# Neural-network predictions

ML-r2SCAN+rVV10 predicts that a neutral O-site vacancy (V_O) in monoclinic C20H24HgN18O8 (space group Cc, #9) (O-rich regime) has an E_form of 1.2 eV.

ML-HSE gives a neutral Se vacancy in Na2MgGeSe4 (space group I-4) (Se-rich) an E_form of 2.1 eV.

ML-r²SCAN gives a neutral In-site vacancy (V_In) in monoclinic ordered Zr3In0.25Al0.75 (space group P2/m, #10) (In-rich regime) an E_form of 3.4 eV.

ML-r²SCAN predicts that a neutral La-site vacancy (V_La) in orthorhombic LaThCoSn4 (space group Amm2, #38) (La-rich regime) has an E_form of 3.9 eV.

ML-r²SCAN predicts that a neutral Pb-site vacancy (V_Pb) in orthorhombic CaPb2O5 (space group Pbam, #55) (Pb-rich regime) has an E_form of 6.2 eV.

ML-r²SCAN predicts that a neutral Ge-site vacancy (V_Ge) in orthorhombic Fe5GaGe2 (space group Cmcm, #63) (Ge-rich regime) has an E_form of 1.1 eV.

ML-r²SCAN gives a neutral O vacancy in NaHg2O2Br (space group P6222) (O-rich) an E_form of 1.7 eV.

ML-r²SCAN predicts that a neutral P-site vacancy (V_P) in tetragonal CeNi2P2 (space group I4/mmm, #139) (P-rich regime) has an E_form of 2.5 eV.

ML-r²SCAN gives a neutral Zr-site vacancy (V_Zr) in tetragonal Rb10Ba4Y3Zr3Sb12As (space group P4_2/nnm, #134) (Zr-rich regime) an E_form of 3.0 eV.

ML-r2SCAN+rVV10 predicts that a neutral Se vacancy in Ba3Cd22Ge5Te22Se4 (space group R3) (Se-rich) has an E_form of 2.8 eV.

ML-r²SCAN predicts that a neutral C-site vacancy (V_C) in orthorhombic Rh4SiC2 (space group Cmcm, #63) (C-rich regime) has an E_form of -0.3 eV.

ML-r²SCAN predicts that a neutral Ga-site vacancy (V_Ga) in orthorhombic La3Ga5 (space group Cmcm, #63) (Ga-rich regime) has an E_form of 1.5 eV.

ML-r²SCAN gives a neutral Ag-site vacancy (V_Ag) in tetragonal Sr2Zn3Ga5Ag5Au4 (space group P4/nmm, #129) (Ag-rich regime) an E_form of 0.4 eV.

ML-r²SCAN gives a neutral N-site vacancy (V_N) in trigonal CsRe(AsN4)2 (space group P-3, #147) (N-rich regime) an E_form of 0.2 eV.

ML-r²SCAN predicts that a neutral Nb-site vacancy (V_Nb) in orthorhombic Nb19Ge5 (space group Pmmm, #47) (Nb-rich regime) has an E_form of 1.3 eV.

ML-r2SCAN+rVV10 predicts that a neutral Mn-site vacancy (V_Mn) in LiNbO3-type MnTiO3 (Mn-rich regime) has an E_form of 3.7 eV.

ML-r²SCAN predicts that a neutral La-site vacancy (V_La) in tetragonal La2CuTe4 (space group I4/mmm, #139) (La-rich regime) has an E_form of 5.9 eV.

ML-r²SCAN gives a neutral O vacancy in Ba2CuO3 (space group Immm) (O-rich) an E_form of 2.4 eV.

ML-r²SCAN predicts that a neutral O-site vacancy (V_O) in cubic Tb2Y5Pt2PbO2 (space group F-43m, #216) (O-rich regime) has an E_form of 6.6 eV.

ML-r²SCAN gives a neutral Hg vacancy in ScAuHg (space group Pnma) (Hg-rich) an E_form of 1.0 eV.

ML-r2SCAN+rVV10 gives a neutral O-site vacancy (V_O) in orthorhombic CdHg4Te4O (space group Imm2, #44) (O-rich regime) an E_form of 1.6 eV.

ML-r²SCAN gives a neutral Sn-site vacancy (V_Sn) in monoclinic SnGe7Si16S48 (space group C2, #5) (Sn-rich regime) an E_form of 2.9 eV.

ML-r²SCAN predicts that a neutral Ir-site vacancy (V_Ir) in cubic Fe11Ir5 (space group Pm-3m, #221) (Ir-rich regime) has an E_form of 1.9 eV.

ML-r²SCAN gives a neutral Hf-site vacancy (V_Hf) in tetragonal Hf6Mn4RuPt (space group P4/mmm, #123) (Hf-rich regime) an E_form of 2.8 eV.

ML-r²SCAN gives a neutral Te-site vacancy (V_Te) in hexagonal TiTe (space group P6_3/mmc, #194) (Te-rich regime) an E_form of 4.0 eV.

ML-r2SCAN+rVV10 gives a neutral Ag-site vacancy (V_Ag) in triclinic Cs12Ag5CuSnTa5Te5S19 (space group P1, #1) (Ag-rich regime) an E_form of 1.2 eV.

ML-r²SCAN predicts that a neutral Bi-site vacancy (V_Bi) in monoclinic BiO2 (space group C2/c, #15) (Bi-rich regime) has an E_form of 7.4 eV.

ML-r2SCAN+rVV10 predicts that a neutral Te-site vacancy (V_Te) in cubic SrMg3ZnTe5 (space group P2_13, #198) (Te-rich regime) has an E_form of 3.2 eV.

ML-r²SCAN predicts that a neutral Si vacancy in Ca2La4Si12Ir9Ru3 (space group P-3m1) (Si-rich) has an E_form of 2.9 eV.

ML-r²SCAN gives a neutral Sn-site vacancy (V_Sn) in orthorhombic Pa2Pd2Sn (space group Cmmm, #65) (Sn-rich regime) an E_form of 2.5 eV.

ML-r²SCAN predicts that a neutral Nb-site vacancy (V_Nb) in tetragonal BaNb7O9 (space group P4/mmm, #123) (Nb-rich regime) has an E_form of 1.9 eV.

ML-r2SCAN+U gives a neutral O vacancy in Y11W12SbO48 (space group P1) (O-rich) an E_form of 4.8 eV.